Machine-learning estimates for real and hypothetical materials (not simulated directly):

We ran ML-HSE06 hybrid DFT on Ba on Ag's site in AgBiSCl2 [Cmcm] (remark: further charges may be stable) and found that its (+1/0) CTL above the VBM is 1.94 eV.